# Machine-learning estimates for materials that may not exist

TiRu2Ge [Fm-3m], (100) surface plane / ML-r2SCAN meta-GGA / electron work function 3.43 eV
ScCuCaSeS2 [Cmcm] / ML-HSE06 hybrid DFT / electronic dielectric constant 6.63
hexagonal carbon(0001)/PdP2O6(010) / ML-r2SCAN+rVV10 with HSE06 band edges (remark: this method failed a lab check) / Ec − EF at the interface 1.16 eV
graphite–monolayer α-In2Se3 (octahedral indium down) interface / ML-r2SCAN+rVV10 / unrelaxed work of adhesion 0.32 J/m²
spinel Rh2CuSe4, (100) surface plane / ML-RPBE / H adsorption energy (RPBE) -0.15 eV
Ga2VPO8 [Cmcm] / ML-r2SCAN meta-GGA / compression modulus 177 GPa
Gd3Sc2O7 [Imm2] / ML-r2SCAN meta-GGA / estimated Eg 0.22 eV
indium arsenide/In0.3125Ga0.6875P0.125Sb0.875 heterojunction on a (001) Al0.5Ga0.5Sb substrate / ML-HSE06 + spin-orbit coupling (remark: this method failed a lab check) / band offset VBM(InAs) − VBM(In0.3125Ga0.6875P0.125Sb0.875) -0.51 eV
Co3Ge2Sb3 [R3m] / ML-r2SCAN meta-GGA / G 58 GPa
cubic cadmium sulfide (110)/strontium molybdate (001) heterointerface / ML-r2SCAN+rVV10 with HSE06 band edges / band offset VBM(CdS) − VBM(SrMoO4) 2.13 eV
Mg4PtCu [I422], (100) surface / ML-r2SCAN+rVV10 / γ_surf 1.23 J/m²
SnIn2Y5 [P-3m1] / ML-r2SCAN meta-GGA / intraband plasma frequency 1.86 eV